Surrogate-model predictions

compound & symmetry & system & method & result \\
\hline
monoclinic HfO2 & P21/c & C_Hf-P_Hf pair & estimated HSE06 & defect-pair binding energy for C_Hf(+2) + P_Hf(+1) → C_Hf–P_Hf(+3) 1.13 eV \\
3C-SiC & F-43m & Se in place of one C atom paired with Ti on the C site & ML-HSE06 & neutral binding energy 0.12 eV \\